Q: What does ML-hybrid DFT (HSE06) give for ordered BeTe₀.₅Se₀.₅ in P3m1?
A: The predicted direct gap Eg,dir with spin-orbit coupling included is 2.8 eV.

Task: estimate the ML-GW (G0W0@r²SCAN) result for BaC2 in C2/c.
Answer: predicted direct gap Eg,dir with spin-orbit coupling included 4.6 eV

Q: What does ML-hybrid DFT (HSE06) give for Ca₂RuH₆ in Fm-3m?
A: The predicted direct gap Eg,dir with spin-orbit coupling included is 3.9 eV.

Task: estimate the ML-r²SCAN+rVV10 result for BaYSe₂S₂ in Pnma.
Answer: predicted direct gap Eg,dir with spin-orbit coupling included 0.7 eV

Task: estimate the ML-hybrid DFT (HSE06) result for SrBr2 in P-3m1.
Answer: predicted direct gap Eg,dir with spin-orbit coupling included 5.6 eV

Q: What does ML-r²SCAN+rVV10 give for Y₂RuO₅ in Pnma?
A: The predicted direct gap Eg,dir with spin-orbit coupling included is 0.6 eV.

Q: What does ML-GW (G0W0@r²SCAN) give for ordered ZnTe₀.₅Se₀.₅ in P3m1?
A: The predicted direct gap Eg,dir with spin-orbit coupling included is 1.6 eV.

Q: What does ML-r²SCAN+rVV10 give for Bi(NO₃)(WO₃) in C2/c?
A: The predicted direct gap Eg,dir with spin-orbit coupling included is 2.8 eV.

Q: What does ML-GW (G0W0@r²SCAN) give for SrAgSH in P4/nmm?
A: The predicted direct gap Eg,dir with spin-orbit coupling included is 2.4 eV.

Task: estimate the ML-hybrid DFT (HSE06) result for Cs₈H₃Br₄Cl in R-3m.
Answer: predicted direct gap Eg,dir with spin-orbit coupling included 4.3 eV

Task: estimate the ML-r²SCAN+rVV10 result for K2Li4Sb2Se3S4 in I-4.
Answer: predicted direct gap Eg,dir with spin-orbit coupling included 2.1 eV

Q: What does ML-r²SCAN+rVV10 give for SrY2Te4 in Cmcm?
A: The predicted direct gap Eg,dir with spin-orbit coupling included is 0.9 eV.

Q: What does ML-hybrid DFT (HSE06) give for Tl₂TeI₂Cl₄ in I4/m?
A: The predicted direct gap Eg,dir with spin-orbit coupling included is 2.6 eV.

Task: estimate the ML-GW (G0W0@r²SCAN) result for LuF3 in Pm-3m.
Answer: predicted direct gap Eg,dir with spin-orbit coupling included 9.1 eV

Q: What does ML-r²SCAN+rVV10 give for GaThN₂I in P2₁/m?
A: The predicted direct gap Eg,dir with spin-orbit coupling included is 2.7 eV.

Q: What does ML-hybrid DFT (HSE06) give for K5CaTaP4 in Cc?
A: The predicted direct gap Eg,dir with spin-orbit coupling included is 2.1 eV.

Q: What does ML-DFT (r2SCAN) give for CsTi₂(AsO₄)₃ in R-3c?
A: The predicted direct gap Eg,dir with spin-orbit coupling included is 3.3 eV.

Task: estimate the ML-hybrid DFT (HSE06) result for Zr(SeO₄)₂ in P-3m1.
Answer: predicted direct gap Eg,dir with spin-orbit coupling included 5.5 eV

Task: estimate the ML-DFT (r2SCAN) result for CsPb(AgF₄)Cl₂ in P-4m2.
Answer: predicted direct gap Eg,dir with spin-orbit coupling included 1.0 eV

Task: estimate the ML-hybrid DFT (HSE06) result for Li₂Se₂ in P-1.
Answer: predicted direct gap Eg,dir with spin-orbit coupling included 1.6 eV

Q: What does ML-hybrid DFT (HSE06) give for V₂OTe₄Cl₁₀ in P1?
A: The predicted direct gap Eg,dir with spin-orbit coupling included is 1.6 eV.

Q: What does ML-hybrid DFT (HSE06) give for CsK₂InF₆ in R-3m?
A: The predicted direct gap Eg,dir with spin-orbit coupling included is 7.4 eV.

Task: estimate the ML-DFT (r2SCAN) result for NaPtGaO4 in Imma.
Answer: predicted direct gap Eg,dir with spin-orbit coupling included 2.2 eV

Task: estimate the ML-hybrid DFT (HSE06) result for Zr₂Pt₂AlSb in I-42d.
Answer: predicted direct gap Eg,dir with spin-orbit coupling included 1.4 eV